ML-r2SCAN with HSE06 band edges gives Nb₄N₅ in contact with GaN(0001) (remark: this method failed a lab check) an E_c − E_F at the interface of 0.86 eV.
ML-r2SCAN with HSE06 band edges gives Sc5Si3 on Si(001), with segregated Cl (remark: this method failed a lab check) an E_c − E_F at the interface of 0.20 eV.
ML-r2SCAN with HSE06 band edges predicts that Nb3In on InGaAs2(110) (remark: this method failed a lab check) has an E_c − E_F at the interface of -0.11 eV.
ML-r2SCAN with HSE06 band edges predicts that WB on ZnO(000-1) (remark: this method failed a lab check) has an E_c − E_F at the interface of -0.19 eV.